Neural-network predictions for known or invented materials (not first-principles results)

According to ML-r²SCAN, Ca2TiCdBi4O13 [P6_3mc] has a shear modulus G of 39.7 GPa. According to ML-r²SCAN+rVV10, MgZn3 [P6_3/mmc] has a shear modulus G of 29.3 GPa. According to ML-r²SCAN, Hf3Pt3In2Sb [Imm2] has a shear modulus G of 56 GPa. At the ML-r²SCAN+rVV10 level, Pd3SnTe [Pmmn] shows a shear modulus G of 26.4 GPa.